Properties predicted by machine learning for materials that may not exist (not calculations)

* SrYAuS3 [Cmcm]: ML-r²SCAN estimated band gap with spin-orbit coupling 1.9 eV
* Zr4RhZn3 [P4/mmm]: ML-r²SCAN elastic constant (C66) 65 GPa
* Pd2NbTi3Hf [I-42m, No. 121]: ML-r²SCAN states at Fermi level 0.8 per eV per atom
* Cu9W3La [C2/m, No. 12]: ML-r²SCAN unscreened plasma energy of free electrons 3.2 eV
* Ac2SeSF2 [P21/m, No. 11]: ML-r²SCAN shifted to the HSE06 gap refractive index at 589 nm 2.2
* Sn6Ta6Tm [P6/mmm, No. 191]: ML-r²SCAN formation energy with spin-orbit coupling -0.2 eV/atom
* La2SiGeO7 [P1], at 300 K: ML-r²SCAN median lifetime (heat carriers) 7 ps
* Pnma YScO3(001) on P6222 CrSi2(10-10): ML-r²SCAN+rVV10 interface dipole -0.8 eV
* AgCa2AlTe4 [I-42m]: ML-r²SCAN+rVV10 distance to the next valence band 0.30 eV
* HfCa6Se8 [Fm-3m, No. 225]: ML-r²SCAN shifted to the HSE06 gap onset of direct absorption at 1 per μm 3.0 eV
* PdSn7Li28 [I41/a, No. 88], (001) surface plane: ML-r²SCAN tensile surface stress averaged over directions 0.3 N/m
* Sr2ZnGaAsPPd6 [P-6m2, No. 187]: ML-r²SCAN density 7.9 g/cm³